These calculated values have been blurred a little, so none is exact

β-Si3N4, Mg on Si's site next to P on Si's site; approximate HSE06; binding energy for E_F pinned at the valence band's top 0.45 eV
monoclinic HfO2, N on O's site next to Ti on Hf's site; approximate HSE06; charge-neutral pair binding energy 0.06 eV